Al (#225), isolated Cu impurity
functional: ML-r2SCAN
heat of solution with respect to the pure elemental solute: -0.1 eV

Zr (#194), isolated Pd impurity
functional: ML-r2SCAN
heat of solution with respect to the pure elemental solute: -0.5 eV

Mn (#213), isolated Hf impurity
functional: ML-r2SCAN
heat of solution with respect to the pure elemental solute: 0.1 eV

face-centered tetragonal In, isolated Si impurity
functional: ML-r2SCAN
heat of solution with respect to the pure elemental solute: 1.2 eV

Co (Pm-3n), dilute Ga solute
functional: ML-r2SCAN
heat of solution with respect to the pure elemental solute: -0.5 eV